Ag<sub>3</sub>Cu<sub>2</sub>Al<sub>5</sub>La<sub>6</sub>Ba<sub>4</sub> (R3m, rhombohedral) | ML-r2SCAN+rVV10 | density of states at the Fermi energy: 0.569 per eV per atom
ZnCd<sub>2</sub>NiY (Imm2, orthorhombic) | ML-r2SCAN | density of states at the Fermi energy: 0.519 per eV per atom
Co<sub>2</sub>BaP<sub>4</sub> (I4/mmm, tetragonal) | ML-r2SCAN | density of states at the Fermi energy: 0.471 per eV per atom
Zn<sub>2</sub>Rh<sub>6</sub>P (Fm-3m, cubic) | ML-r2SCAN | density of states at the Fermi energy: 0.711 per eV per atom
Al<sub>2</sub>AgY<sub>5</sub> (I4/mcm, tetragonal) | ML-r2SCAN | density of states at the Fermi energy: 0.82 per eV per atom
OCrRh<sub>6</sub> (P4/mmm, tetragonal) | ML-r2SCAN | density of states at the Fermi energy: 0.86 per eV per atom
Ba2Pd3CuSb4 (P-4m2) | ML-r2SCAN | density of states at the Fermi energy: 0.423 per eV per atom
HgSb<sub>4</sub>Te<sub>7</sub> (P-3m1, trigonal) | ML-r2SCAN | density of states at the Fermi energy: 0.0507 per eV per atom
Ga<sub>2</sub>Zn<sub>9</sub>La (I4<sub>1</sub>/amd, tetragonal) | ML-r2SCAN | density of states at the Fermi energy: 0.250 per eV per atom
Ge<sub>2</sub>Pt<sub>5</sub>Zn (Pbam, orthorhombic) | ML-r2SCAN | density of states at the Fermi energy: 0.418 per eV per atom
Zn<sub>7</sub>Ni<sub>16</sub>Tm<sub>6</sub> (Fm-3m, cubic) | ML-r2SCAN | density of states at the Fermi energy: 0.646 per eV per atom
AlRu<sub>5</sub>Zr<sub>2</sub>Si<sub>2</sub> (P4/mbm, tetragonal) | ML-r2SCAN | density of states at the Fermi energy: 0.338 per eV per atom
Mn<sub>3</sub>NiAg<sub>3</sub>Se<sub>8</sub> (R-3m, rhombohedral) | ML-r2SCAN | density of states at the Fermi energy: 0.332 per eV per atom
Ru<sub>3</sub>PdIr<sub>36</sub>Cu<sub>9</sub> (P1, triclinic) | ML-r2SCAN | density of states at the Fermi energy: 0.80 per eV per atom
CoFeZn<sub>2</sub>Ge<sub>2</sub> (Ibam, orthorhombic) | ML-r2SCAN | density of states at the Fermi energy: 0.267 per eV per atom
Ir<sub>5</sub>Rh<sub>4</sub> (I4/mmm, tetragonal) | ML-r2SCAN | density of states at the Fermi energy: 0.98 per eV per atom
SnAl<sub>4</sub>Cu<sub>15</sub> (P4/mmm, tetragonal) | ML-r2SCAN | density of states at the Fermi energy: 0.271 per eV per atom
Ir<sub>2</sub>YMg<sub>2</sub> (Cmmm, orthorhombic) | ML-r2SCAN | density of states at the Fermi energy: 0.339 per eV per atom
ordered SrNi<sub>2</sub>P<sub>0.5</sub>Sb<sub>1.5</sub> (P-4m2, tetragonal) | ML-r2SCAN | density of states at the Fermi energy: 0.576 per eV per atom
Al<sub>2</sub>Au<sub>5</sub>La (Immm, orthorhombic) | ML-r2SCAN | density of states at the Fermi energy: 0.377 per eV per atom
CaYNb4 (Immm) | ML-r2SCAN | density of states at the Fermi energy: 1.03 per eV per atom
Zr<sub>5</sub>Sb<sub>3</sub> (Pnma, orthorhombic) | ML-r2SCAN | density of states at the Fermi energy: 0.629 per eV per atom
PtZrAu (P4/mmm, tetragonal) | ML-r2SCAN | density of states at the Fermi energy: 0.349 per eV per atom
Pt<sub>9</sub>CaLa<sub>2</sub> (R-3m, rhombohedral) | ML-r2SCAN | density of states at the Fermi energy: 0.675 per eV per atom